Estimates, from a fitted model

For each compound: ML-estimated bandgap [eV]; ML-estimated enthalpy of formation from the elements [eV/atom]; ML-estimated thermal conductivity [W/(m K)]; ML-estimated volume per atom [Å³]
Ba3Ir2NdO9, 0.41 -2.34 1.6 15.01
As3Li3Pd2S8, 1.56 -0.63 2.1 20.1
CsTbS4, 2.48 -1.49 1.2 26.8
GeMgSe4Zn, 2.27 -0.81 1.7 24.7
NaCaP, 1.90 -1.01 3.5 23.4
LiBi3Br1.8Cl0.2O4, 2.95 -1.42 0.79 18.67
CaCr0.1Mo0.9O4, 4.11 -2.65 3.5 13.04
Ag3P2Pr, 0.62 -0.54 2.4 19.32
Ba3CeAl9O18, 5.58 -3.50 2.5 13.61
Tl3Sb0.9As0.1S3, 1.80 -0.37 0.38 27.3
Ga1.37Sb0.63Se0.3, 0.67 -0.30 4.3 25.6
OS, 3.51 -0.85 4.3 19.49
CsS2Y, 3.89 -2.17 2.3 28.8
Zn0.5Cd2.5P2, 0.80 -0.23 2.2 22.0
Cs2AgBi0.52Sb0.48Br6 (Fm-3m, No. 225), 2.13 -1.24 0.34 36.0
Tl1.8Cs0.2ZnS2, 1.98 -0.62 0.51 25.9
Ba0.6Sr0.4Si2, 1.21 -0.46 14 25.1
Li0.1Zn1.08Ge0.92B0.9N3 (P63mc, No. 186), 3.67 -0.57 9 10.56
BaZr0.55Bi0.001O3.449, 3.91 -2.65 2.4 14.82
Na9P5S17, 3.15 -0.90 1.4 23.3
In1.05Tl1.3Se1.7, 0.84 -0.47 0.52 28.3
BaZnSeO, 3.33 -2.03 2.0 21.6
Cl2H18MgO9, 6.84 -1.18 1.7 9.65
BiOSSeTb, 0.56 -1.81 1.3 21.9
Sm3Se3.2S0.8, 1.85 -2.21 2.0 24.8
CsMoNbO6, 3.27 -2.42 1.4 16.47
Na0.4Ag2.6SeNO3, 2.36 -0.33 0.54 15.14
Rb2Co0.96Te0.04S2, 2.18 -1.08 1.2 29.0
ZnS0.1Te0.9, 2.20 -0.64 4.6 27.2
Cl4Hg3O2Zn, 2.79 -0.94 0.60 22.3
LiPS4Sr, 3.80 -1.31 1.5 22.8
P2Sn, 0.88 -0.13 15 20.5